Estimated by a model fitted to DFT

ML-r2SCAN+rVV10 gives CuInS₂(110) (I4̄2d) covered by MgAu(111) (Pm3̄m) (remark: this method failed a lab check: work of separation) an ideal work of separation of 1.31 J m⁻².